# ML estimates for real and hypothetical materials (not calculations)

When a neutral missing Ag atom (v(Ag)) in TaNb2Ag9Te12 (tantalum niobium silver telluride) in P-43m, no. 215 (Ag-rich regime) is calculated with ML-r2SCAN meta-GGA, the formation energy is 0.83 eV.

When SrZrO3/PbHfO3, pseudomorphic on KTaO3(001) is calculated with an ML model of a dielectric-dependent hybrid + SOC (remark: this method failed a lab check), the hole barrier from the first layer into the second is -1.18 eV.

We ran ML-r2SCAN meta-GGA on the (100) facet of BaZn2F6 (barium zinc fluoride) in P42/mnm, no. 136 and found that its surface energy is 0.51 J/m².

We ran ML-r²SCAN+U on Mg14CuScO16 (magnesium copper scandium oxide) in Pmmm, no. 47 and found that its hole mass is 4.3 m_e.